Approximate values from a learned model for known or invented materials (not calculations)

With ML-r2SCAN+rVV10, we obtain for Pb(111) deposited on Ti-terminated Ti3AlC2(0001) (312 MAX structure) (remark: this method failed a lab check) a work of separation of 2.74 J/m². Calculations on Ba3Sb5 (space group P-1) with ML-r2SCAN (remark: without LO-TO splitting) yield a maximum zone-center phonon frequency (no LO-TO splitting) of 166 1/cm. Calculations on the lithium tantalum niobium oxide Li8TaNb7O24 (space group R3) with ML-r2SCAN yield a formation energy of -2.82 eV atom⁻¹. With ML-r2SCAN, we obtain for Ca11InCuNi3Bi2 (space group R-3m) a plasma frequency of 1.88 eV. With ML-r2SCAN, we obtain for the bismuth platinum oxide BiPt3O8 (space group P6_3mc) (remark: without LO-TO splitting) a maximum zone-center phonon frequency (no LO-TO splitting) of 632 1/cm. Calculations on glassy Se0.41As0.38Te0.1Ga0.08Ge0.03 with ML-HSE06 (remark: a learned potential made the glass) yield a predicted bandgap energy with band tails omitted of 1.89 eV. With ML-r2SCAN with HSE06 band edges, we obtain for the Zr2Ag/diamond(110) interface (remark: this method failed a lab check) an electron barrier height of 4.36 eV. Calculations on AgPN2 (space group I-42d) with ML-r2SCAN+rVV10 yield a G of 90 GPa. Calculations on Cs2LiAu2 intermetallic (space group Immm) with ML-r2SCAN yield a G of 6.6 GPa. Calculations on Tl2CdGeS4 (space group I-42m) with ML-r2SCAN yield a predicted energy gap of 1.24 eV. With ML-r2SCAN, we obtain for Mg6In5Bi intermetallic (space group Immm) a predicted energy gap of 0.00 eV. Calculations on CoAl(110) deposited on Y2Si2O7(111) (thortveitite structure) with ML-r2SCAN+rVV10 (remark: this method failed a lab check) yield a work of separation of 1.00 J/m².